According to ML-r2SCAN, MnZnCo4Pd12 (P63/mcm) has a compression modulus of 174 GPa. According to ML-HSE06 + spin-orbit coupling, GaAs$_{0.625}$P$_{0.375}$/GaAs$_{0.6875}$P$_{0.3125}$ (substrate: InP(001)) (remark: this method failed a lab check) has a conduction-band edge of GaAs$_{0.6875}$P$_{0.3125}$ above that of GaAs$_{0.625}$P$_{0.375}$ of -0.02 eV. According to ML-r2SCAN, Y$_2$O$_3$(01$\bar{1}$1) (P$\bar{3}$m1, no. 164) has a r²SCAN adsorption energy of C of 4.69 eV. At the ML-r2SCAN+rVV10 level, Cs$_2$SnH$_5$F (I4mm, no. 107) shows an effective mass (holes) of 1.17 m_0. At the ML-r2SCAN+rVV10 with HSE06 band edges level, a Ga-on-Al antisite in Ba$_2$GaAlSe$_5$ (Cmc2$_1$, no. 36) (remark: further charges may be stable) shows a (0/-) defect level above the top of the valence band of 1.97 eV. At the ML model of a learned potential level, amorphous As22Se65Te13 shows a mass density of 4.46 g/cc. At the ML-r2SCAN level, TaPtGe (Cmcm) shows an estimated bandgap of 0.00 eV. At the ML-r2SCAN level, Pb$_3$(PO$_4$)$_2$ (R$\bar{3}$m, no. 166) shows an α$_V$/3 at 300 K of 15.1 ppm/K. According to ML-r2SCAN+rVV10 with HSE06 band edges, NbN(100)/single-layer SnO (remark: this method failed a lab check) has an electron barrier height of 1.36 eV. According to an ML model of an optimally tuned hybrid, Zn$_3$BeB$_6$O$_{13}$ (R3m, no. 160) has an estimated bandgap of 8.07 eV. According to ML-DD-RSH-CAM, a Si-on-Te antisite in ZnSiTeO$_6$ (P2$_1$2$_1$2, no. 18) (remark: further charges may be stable) has a (0/-) defect level above the top of the valence band of 2.81 eV. According to ML-r2SCAN+rVV10, amorphous Ge$_{39}$Zn$_{15}$S$_{33}$Te$_{13}$ (remark: a learned potential made the glass) has a formation energy of -0.21 eV/atom. According to ML-r2SCAN+rVV10, amorphous 84GeO$_2$–16ZnO (mol%) (remark: a learned potential made the glass) has a mass density of 3.99 g/cc. According to ML-HSE06, Mg4HgTe5 (P63mc) has an estimated bandgap of 1.91 eV. At the ML-r2SCAN level, NiNbN$_2$ (R$\bar{3}$m, no. 166) shows an intrinsic resistivity at 300 K of 73 micro-ohm cm. According to ML-r2SCAN, Ba$_2$Ga$_2$O$_5$(001) (Pbca, no. 61) has an E$_{surf}$ of 0.86 J m⁻². At the ML-r2SCAN level, a neutral N vacancy in Ba3GaTiN4 (P-1) (N-rich) shows an E$_{form}$ of 2.70 eV. At the ML-r2SCAN level, Sc$_2$MnRu$_3$ (P6$_3$/mmc, no. 194) shows a G-modulus of 42.7 GPa. According to ML-r2SCAN+rVV10, SnAtF (P4/nmm, no. 129) has an effective mass (holes) of 0.56 m_0. At the ML-r2SCAN level, the (111) surface of VNb5B4 (P4/m) shows a vacuum work function of 4.24 eV. According to ML-r2SCAN, Sr$_2$ZrO$_4$ (P4$_1$22, no. 91) has a κ$_L$ (avg., isotopically pure, 300 K, r2SCAN-BTE) of 4.9 W/(m·K). According to ML-HSE06 + spin-orbit coupling, In$_{0.5}$Ga$_{0.5}$P/In$_{0.8125}$Al$_{0.1875}$As$_{0.5625}$P$_{0.4375}$ (substrate: InAs(001)) (remark: this method failed a lab check) has a valence-band edge of In$_{0.5}$Ga$_{0.5}$P above that of In$_{0.8125}$Al$_{0.1875}$As$_{0.5625}$P$_{0.4375}$ of 0.10 eV. According to an ML model of a dielectric-dependent hybrid + spin-orbit coupling, PbTi0.25Ge0.75O3/Sr0.5Pb0.5SnO3 on CaTiO3(001) (remark: this method failed a lab check) has a valence-band edge of PbTi$_{0.25}$Ge$_{0.75}$O$_3$ above that of Sr$_{0.5}$Pb$_{0.5}$SnO$_3$ of 0.22 eV. At the ML-r2SCAN+U level, Be2Ni3O8 (I4/m) shows an enthalpy of formation of -1.36 eV/atom.